Surrogate-model predictions for materials that may not exist (not calculations):

When CaPtO₄ (I4₁md) is calculated with ML-hybrid DFT (HSE06), the predicted electronic band gap is 0.33 eV.